yttrium rhenium phosphide YReP8 (P2_1, No. 4) by ML-r²SCAN (remark: without LO-TO splitting) → highest optical phonon frequency at Γ 508 cm⁻¹
C12H11ClN2O3 (P2_1, No. 4) by ML-r²SCAN (remark: without LO-TO splitting) → highest optical phonon frequency at Γ 3214 cm⁻¹
Ce2PoO6 (Pbcn) by ML-r2SCANh (remark: without LO-TO splitting) → highest optical phonon frequency at Γ 668 cm⁻¹
La3GeO2N3 (Fmm2, No. 42) by ML-r²SCAN (remark: without LO-TO splitting) → highest optical phonon frequency at Γ 723 cm⁻¹
La2Nb5AlGeAs4 (F-43m, No. 216) by ML-r²SCAN (remark: without LO-TO splitting) → highest optical phonon frequency at Γ 318 cm⁻¹
U6V2Ga2Ni9O31 (C2/m, No. 12) by ML-r2SCAN+U (remark: without LO-TO splitting) → highest optical phonon frequency at Γ 765 cm⁻¹
Ba2ScAlTe5 (Cmc21) by ML-r2SCAN+rVV10 (remark: without LO-TO splitting) → highest optical phonon frequency at Γ 362 cm⁻¹
dilithium tungstate (C2/c, No. 15) by ML-r2SCAN+U (remark: without LO-TO splitting) → highest optical phonon frequency at Γ 894 cm⁻¹